Estimates, from a fitted model

# ML-estimated elastic constant C11 [gigapascals]; ML-estimated modulus of compression [gigapascals]; ML-estimated linear thermal expansion coefficient [10⁻⁶/K]; ML-estimated highest phonon frequency [cm-1]
Rb3Y2CBr5 48.1 22.7 24.0 430
niobium titanium sulfide (Nb0.72Ti0.28S2) 155 57 12.6 410
TiB1.8715Mg0.0985 584 229 7.5 870
Rb2NaBiCl6 34.9 19.5 31.0 260
Ca0.0648Sr0.0162Al1.9Mg0.069Si3Fe2.925O12 303 178 5.4 1000
IN 12.5 10.0 43.2 1100
Mn-Sn compound Mn5Sn3 119 58 17.3 250
lithium cadmium fluoride (LiCdF3) 129 69 21.1 500
Ca-Pd-Sn compound Ca7Pd4Sn13 95 60 16.4 210
zinc germanide (Zn2Ge) 107 71 17.3 190
potassium zinc chloride (KZnCl3) 31.1 17.3 29.8 320
molybdenum sulfide (Mo3S7) 201 47.3 8.6 490
silver telluride (Ag3Te) 90 65 22.1 150
vanadium molybdenum boride (V0.99Mo0.01B1.97) 687 263 6.7 940